Estimated by a model fitted to DFT

- Cu2SnTe3 (101) on a PtSe2 (0001) substrate: ML-estimated r2SCAN+rVV10 work of separation W_sep 0.5 J m-2